Machine-learning estimates, not calculations

ML-r²SCAN+rVV10 gives the cubic NiAl(110)/mullite-type Bi2Al4O9(010) interface (remark: this method failed a lab check: work of separation) a work of separation of 0.8 J/m².
ML-r²SCAN+rVV10 predicts that Pm-3m CsCl(110) on P-3m1 La2O2S(01-11) has a work of separation of 0.34 J/m².
ML-r²SCAN+rVV10 gives the hexagonal AuSn(10-10)/hexagonal WN(10-10) interface a work of separation of 0.9 J/m².
ML-r²SCAN+rVV10 predicts that the Zr(0001)/Mo-terminated Mo2B(001) (CuAl2 type) interface (remark: this method has passed no lab check, and failed one on pairs that react) has a work of separation of 4.61 J/m².
ML-r²SCAN+rVV10 predicts that Im-3m Mo(100) on R-3m RbLuSe2(10-11) (remark: this method failed a lab check: work of separation) has a work of separation of 1.09 J/m².
ML-r²SCAN+rVV10 gives Pm-3m MgAg(111) on Pn-3m SiC2N4(111) (remark: this method failed a lab check: work of separation) a work of separation of 1.32 J/m².
ML-r²SCAN+rVV10 gives Cmcm VB(010) on P63/mmc Zr(10-10) a work of separation of 4.66 J/m².
ML-r²SCAN+rVV10 predicts that P6/mmm YSi2(11-20) on P-6m2 WN(10-12) has a work of separation of 3.17 J/m².
ML-r²SCAN+rVV10 gives the tetragonal InGaSb2(112) [zincblende (110)]/tetragonal HgCdTe2(100) [zincblende (110)] interface a work of separation of 0.89 J/m².
ML-r²SCAN+rVV10 gives Fm-3m Al(100) on P6/mmm LaZn5(10-10) a work of separation of 2.34 J/m².
ML-r²SCAN+rVV10 predicts that P2/c InNbO4(010) on P21/m TiS3(001) has a work of separation of 0.36 J/m².
ML-r²SCAN+rVV10 predicts that the hexagonal Hf5Si3(10-10)/rutile IrO2(100) interface has a work of separation of 5.91 J/m².
ML-r²SCAN+rVV10 predicts that Pm-3m TmIn3(100) on P63/mmc Ta4AlC3(0001) has a work of separation of 3.33 J/m².
ML-r²SCAN+rVV10 gives the Al(001)/MgWO4(010) (wolframite type) interface (remark: this method failed a lab check: a work of adhesion's change between two substrates) a work of separation of 0.7 J/m².
ML-r²SCAN+rVV10 predicts that the trigonal Ag2F(01-11)/1T-PtTe2(0001) interface has a work of separation of 0.78 J/m².
ML-r²SCAN+rVV10 predicts that the Ce(001)/HfC(110) (rock salt type) interface (remark: this method has passed no lab check, and failed one on pairs that react) has a work of separation of 3.95 J/m².
ML-r²SCAN+rVV10 gives the orthorhombic La2TiO5(001)/tetragonal InGaP2(100) [zincblende (110)] interface a work of separation of 1.43 J/m².
ML-r²SCAN+rVV10 gives the α-Pt2Si(100)/rock-salt KH(110) interface (remark: this method failed a lab check: work of separation) a work of separation of 1.16 J/m².
ML-r²SCAN+rVV10 gives the hexagonal Sr(10-11)/trigonal Li2ZrF6(20-21) interface (remark: this method failed a lab check: work of separation) a work of separation of 0.39 J/m².
ML-r²SCAN+rVV10 predicts that the trigonal Ti2O(10-10)/trigonal HfSe2(0001) interface (remark: this method failed a lab check: work of separation) has a work of separation of 1.91 J/m².
ML-r²SCAN+rVV10 predicts that the cubic FeRh(110)/γ-Sr2GeSe4(010) interface (remark: this method failed a lab check: work of separation) has a work of separation of 1.38 J/m².
ML-r²SCAN+rVV10 gives the orthorhombic TiSi(210)/cubic Rb2TeCl6(100) interface (remark: this method failed a lab check: work of separation) a work of separation of 0.4 J/m².
ML-r²SCAN+rVV10 gives the perovskite Ti3AlC(110)/tetragonal TaO2(110) interface a work of separation of 3.65 J/m².
ML-r²SCAN+rVV10 gives P63/mmc Ta4AlC3(0001) on I4/mmm MoSi2(110) a work of separation of 4.92 J/m².
ML-r²SCAN+rVV10 gives the rock-salt GdSb(100)/cuprite Cu2O(110) interface (remark: this method failed a lab check: work of separation) a work of separation of 1.8 J/m².
ML-r²SCAN+rVV10 predicts that the rhombohedral CaCN2(01-12)/TiO2(110) [P42/mnm] interface has a work of separation of 0.74 J/m².
ML-r²SCAN+rVV10 predicts that Im-3m Ir3Ge7(110) on Fm-3m Au(110) has a work of separation of 2.16 J/m².
ML-r²SCAN+rVV10 gives the HfO2(001) [Pbca]/Ruddlesden-Popper Ba2ZrS4(001) interface a work of separation of 0.87 J/m².
ML-r²SCAN+rVV10 predicts that the cubic LuS(100)/hexagonal Nb5N6(10-10) interface has a work of separation of 3.48 J/m².
ML-r²SCAN+rVV10 predicts that the cubic LiZn(100)/hexagonal VB2(10-12) interface has a work of separation of 3.02 J/m².
ML-r²SCAN+rVV10 gives the orthorhombic SrH2(011)/orthorhombic Y3TaO7(100) interface a work of separation of 1.25 J/m².
ML-r²SCAN+rVV10 predicts that the Pu2C3-type Y2C3(100)/cubic Cu3Au(100) interface has a work of separation of 2.43 J/m².